KAg2RhF6 (R-3) by ML-r2SCAN + spin-orbit coupling => linear spin-splitting coefficient of the conduction band 0.0000 eV Å
triclinic C15H13BrO5 (P-1) by ML-r2SCAN + spin-orbit coupling => linear spin-splitting coefficient of the conduction band 0.0000 eV Å
C8H14Cl2O7S2 (P2/c) by ML-r2SCAN + spin-orbit coupling => linear spin-splitting coefficient of the conduction band 0.0000 eV Å
monoclinic In2La2Se3S3 (P21) by ML-r2SCAN + spin-orbit coupling => linear spin-splitting coefficient of the conduction band 0.0811 eV Å
monoclinic C4H8F2CdN8 (P21/c) by ML-r2SCAN + spin-orbit coupling => linear spin-splitting coefficient of the conduction band 0.0000 eV Å
trigonal ScAgP2Se6 (P-31c) by ML-r2SCAN + spin-orbit coupling => linear spin-splitting coefficient of the conduction band 0.0000 eV Å
monoclinic SrH2S2O6 (Cc) by ML-r2SCAN + spin-orbit coupling => linear spin-splitting coefficient of the conduction band 0.0616 eV Å
triclinic AuAsS2 (P-1) by ML-r2SCAN + spin-orbit coupling => linear spin-splitting coefficient of the conduction band 0.0000 eV Å
triclinic Be5Lu6CaGeO17 (P-1) by ML-r2SCAN + spin-orbit coupling => linear spin-splitting coefficient of the conduction band 0.0000 eV Å
monoclinic Zr3GeO7 (P21/m) by ML-r2SCAN + spin-orbit coupling => linear spin-splitting coefficient of the conduction band 0.0000 eV Å
Na2GeOS2 (P21/c) by ML-r2SCAN + spin-orbit coupling => linear spin-splitting coefficient of the conduction band 0.0000 eV Å
SrBiO(AsO4) (P-1) by ML-r2SCAN + spin-orbit coupling => linear spin-splitting coefficient of the conduction band 0.0000 eV Å
Fr4K3AcY2S10 (Pca21) by ML-r2SCAN + spin-orbit coupling => linear spin-splitting coefficient of the conduction band 0.0820 eV Å
orthorhombic HfNa2Cs2O4 (C222) by ML-r2SCAN + spin-orbit coupling => linear spin-splitting coefficient of the conduction band 0.0690 eV Å
orthorhombic HfBa2Se3F2 (Pnma) by ML-r2SCAN + spin-orbit coupling => linear spin-splitting coefficient of the conduction band 0.0000 eV Å
C4H4N6Pb (P212121) by ML-r2SCAN + spin-orbit coupling => linear spin-splitting coefficient of the conduction band 0.4015 eV Å